ML estimates for known or invented materials (not calculations).

Compound	Symmetry	System	Functional	Remark	Result
a-HfO<sub>2</sub> with a crystalline Re<sub>3</sub>MoN<sub>4</sub> metal gate, with 2 interfacial O atoms per nm²	-	-	ML-r2SCAN meta-GGA	a learned potential made the glass	W<sub>sep</sub> (unrelaxed) 2.92 J/m2
Cs4 La12 O41 Si9 Zn3	I4mm	-	ML-HSE06 hybrid DFT	-	predicted electronic band gap 5.17 eV
Ca<sub>0.5</sub>Pb<sub>0.5</sub>HfO<sub>3</sub>/KNb<sub>0.5</sub>Sb<sub>0.5</sub>O<sub>3</sub> interface, coherently strained to (001)-oriented K<sub>0.5</sub>Na<sub>0.5</sub>Nb<sub>0.5</sub>Sb<sub>0.5</sub>O<sub>3</sub>	-	-	an ML model of a dielectric-dependent hybrid + SOC	this method failed a lab check	barrier height for holes going from Ca<sub>0.5</sub>Pb<sub>0.5</sub>HfO<sub>3</sub> to KNb<sub>0.5</sub>Sb<sub>0.5</sub>O<sub>3</sub> 1.52 eV
Zr<sub>0.64</sub>Hf<sub>0.36</sub>O<sub>0.762</sub>N<sub>0.825</sub> glass	-	-	ML-r2SCAN meta-GGA	a learned potential made the glass	static relative permittivity 28.4
K0.5Ag0.5SbO3/Ba0.5Pb0.5Hf0.5Ti0.5O3 on KTa0.75Nb0.25O3(001)	-	-	an ML model of a dielectric-dependent hybrid + SOC	this method failed a lab check	barrier height for holes going from K<sub>0.5</sub>Ag<sub>0.5</sub>SbO<sub>3</sub> to Ba<sub>0.5</sub>Pb<sub>0.5</sub>Hf<sub>0.5</sub>Ti<sub>0.5</sub>O<sub>3</sub> -0.35 eV
B (elemental boron)	R-3m	C<sub>B</sub> center	ML-HSE06 hybrid DFT	further charges may be stable	transition level ε(+/0) measured from the VBM 1.52 eV
1L-MoS<sub>2</sub>/Pt(111)	-	-	ML-r²SCAN+rVV10	-	W<sub>ad</sub> (unrelaxed) 1.22 J/m2
Ge26H32F2Se2	P-1	-	ML-r²SCAN+rVV10	-	electron band mass 0.84 m0